La2NiO4 [I4/mmm] | ML-r²SCAN+U and HSE06 | static dielectric constant: 45.4
Se6Te2Ti [C2/m, #12] | ML-r²SCAN and r²SCAN+rVV10 | static dielectric constant: 121
AlLiSi [F-43m, #216] | ML-r2SCAN | static dielectric constant: 16.7
Rb2PbF6 [P-3m1] | ML-r²SCAN0 | static dielectric constant: 6.8
DyO4V [I41/amd, #141] | ML-r2SCAN | static dielectric constant: 11.2
CrLa3MgS7 [Cm, #8] | ML-r²SCAN and HSE06 | static dielectric constant: 19.5
K2Te3 [Cmc21] | ML-r²SCAN and r²SCAN+rVV10 | static dielectric constant: 13.7
AlAu2BSe4 [I-4, #82] | ML-r²SCANh | static dielectric constant: 12.4